Machine-learning estimates for known or invented materials

| Compound | Functional | Remark | n-type Schottky barrier height [eV] |
|---|---|---|---|
| monolayer ZrSe2 on TaN(110) | ML-r2SCAN+rVV10 with HSE06 band edges | this method failed a lab check | 0.25 |
| Pt(110)–1L-arsenene interface | ML-r2SCAN+rVV10 with HSE06 band edges | this method failed a lab check | 0.88 |
| monolayer PtTe2 on VN(100) | ML-r2SCAN+rVV10 with HSE06 band edges | this method failed a lab check | 0.51 |
| Cd(0001)–1L-Sb2Te3 interface | ML-r2SCAN+rVV10 with HSE06 band edges | this method failed a lab check | -0.31 |
| NiTe2–1L-MoSSe (Se side down) interface | ML-r2SCAN+rVV10 with HSE06 band edges | this method failed a lab check | 0.96 |
| ZrSiSe–1L-HfS2 interface | ML-r2SCAN+rVV10 with HSE06 band edges | this method failed a lab check | 0.29 |
| monolayer PtTe2 on Sn(101) | ML-r2SCAN+rVV10 with HSE06 band edges | this method failed a lab check | 0.70 |
| Mo(111)–1L-α-In2Se3 (tetrahedral In down) interface | ML-r2SCAN+rVV10 with HSE06 band edges | this method failed a lab check | 0.39 |